Machine-learning estimates, not calculations

According to ML-predicted HSE06, the first-neighbour pair formed by one Y atom in place of a host Zn atom and Sb substituting for Zn in wurtzite ZnO (space group P63mc) has an association energy for Sb_Zn(+3) + Y_Zn(+1) → Sb_Zn–Y_Zn(+4) of -1.31 eV.

At the ML-estimated HSE06 level, the Be_Ga-Mo_Ga complex in wurtzite GaN shows a binding energy of the +2 complex of 1.41 eV.

According to estimated HSE06, the Zn_C-H_i complex in cubic diamond (C) has a neutral binding energy of 3.31 eV.

At the ML-HSE06 level, Ge on Sn's site next to Mg on Sn's site in rutile SnO2 (space group P42/mnm) shows a binding energy of the +2 complex of 0.31 eV.

According to ML-predicted HSE06, Zn on Al's site next to interstitial Ni in α-Al2O3 has a charge-conserving binding energy for Zn_Al(-1) + Ni_i(0) → Zn_Al–Ni_i(-1) of 0.39 eV.

According to ML-HSE06, interstitial copper beside tantalum substituting for hafnium in HfZrO4 (space group Pc) (an ordered alloy) has an energy lowering upon pairing, Ta_Hf(-1) + Cu_i(-1) → Ta_Hf–Cu_i(-2) of 0.69 eV.

At the ML-predicted HSE06 level, Mg on the Si sublattice with Ga substituting for O as its nearest neighbour in α-quartz SiO2 (space group P3221) shows a charge-neutral pair binding energy of 6.69 eV.

At the estimated HSE06 level, a complex of substitutional B on the Si sublattice and Ba in place of one Si atom in β-Si3N4 shows an energy lowering upon pairing, B_Si(-1) + Ba_Si(-1) → B_Si–Ba_Si(-2) of 0.67 eV.

According to estimated HSE06, Cl on the O sublattice immediately neighbouring substitutional Si on the Ge site in rutile GeO2 has a E_B (neutral) of -0.03 eV.

At the ML-predicted HSE06 level, In on the C site paired with N substituting for C in 4H-SiC (space group P63mc) shows a complex binding energy, In_C(+1) + N_C(+1) → In_C–N_C(+2) of 0.1 eV.

At the estimated HSE06 level, yttrium at a hafnium site next to a sodium interstitial in monoclinic HfO2 (space group P21/c) shows a binding energy (positive if they attract) (Fermi level at mid-gap) of 0.32 eV.

According to ML-predicted HSE06, the first-neighbour pair formed by the Ca_Ga substitutional defect and a single Y atom replacing Ga in monoclinic Ga2O3 has a fixed-charge binding energy for Ca_Ga(-1) + Y_Ga(0) → Ca_Ga–Y_Ga(-1) of 0.01 eV.

According to estimated HSE06, a P atom occupying an O site beside substitutional Br on the O sublattice in crystalline InGaZnO4, with Ga and Zn ordered in rows has a pair binding energy for a Fermi level at the valence band's top of -1.51 eV.

At the ML-estimated HSE06 level, the Mn interstitial as a nearest neighbour of substitutional As on the Si site in diamond cubic Si shows a fixed-charge binding energy for As_Si(+1) + Mn_i(+1) → As_Si–Mn_i(+2) of -0.3 eV.

At the ML-HSE06 level, As occupying one B site next to one Ge atom in place of a host B atom in h-BN shows a binding energy (positive if they attract) (As_B(0) + Ge_B(+1) → As_B–Ge_B(+1)) of 0.6 eV.

At the ML-HSE06 level, the Al_Hf-Si_Hf complex in hafnon, HfSiO4 shows an association energy for Al_Hf(0) + Si_Hf(+1) → Al_Hf–Si_Hf(+1) of 0.78 eV.

According to surrogate HSE06, the B_W-V_Se complex in 2H-WSe2 (space group P63/mmc) has a complex binding energy with E_F at mid-gap of 0.64 eV.

According to ML-predicted HSE06, a single C atom replacing Ge paired with Zn occupying one Ge site at nearest-neighbour distance in diamond-cubic Ge has an equilibrium binding energy at mid-gap of 0.4 eV.